Estimates, from a fitted model

# ML-estimated elastic constant C11 [GPa]; ML-estimated Debye characteristic temperature [K]
Mo₃Mg₃.₃₇Te₃.₆₃: 110, 240
TlCl₃: 21, 120
Ru₂MnSr₃O₉: 230, 410
EuCo₁₃: 220, 390
Hf₀.₅₅As₀.₄₅: 240, 290
Hf₀.₆₉Y₀.₃₁O₁.₉₀₉: 320, 470
ZrN₀.₄₄₈O₀.₁₁₂: 290, 390
Fe₄ErGe₈: 230, 400
Cd₃CaF₈: 170, 350
Co₃Al₂Ge₃O₁₂: 290, 620
MnSi₂Ni₂C (No. 139): 280, 470
Al₁₂Ti: 130, 460
AlGe2: 100, 320
Ba0.9Sr0.1Pt2: 160, 190
Mg₀.₁₉₄Pb₀.₇₇₆Fe₁.₉₈O₄ (No. 227): 160, 360
YNi₀.₈Cu₀.₂: 100, 250
Sn₀.₉₉₅₆Se₀.₉₆S₀.₀₄: 73, 190
BAsS₄: 47, 240
Sn₃.₁₉Co₆.₈₁: 240, 330
GdBr₂.₄Cl₀.₆: 48, 170
Br₆PrRb₃: 29, 130
SiNi₇: 280, 470
CuGa₃Sc₃: 160, 380
NbBi0.05As0.95: 280, 430
Fe₃Al₂Ge₃O₁₂: 290, 610
GeTi3: 210, 380
NTiB: 526, 920
Ni₄CeSb₁₂: 160, 260
ZrC₀.₈₄₆Si₀.₀₉₄: 410, 660
AlTiSi: 220, 610
Nb₀.₀₅Ti₀.₉₅B₁.₉₇: 653, 1200
LiBrO₃: 67, 320